{"formula": "Mg₁₆GeSi₇O₃₂", "sg": "Cm", "case": "(011) face", "xc": "ML-r2SCAN meta-GGA", "E_surf [J/m²]": 1.29}
{"formula": "intermetallic BaY₃Zn₂Pd₂", "sg": "P4̄", "xc": "ML-r2SCAN meta-GGA", "B_0 [GPa]": 52}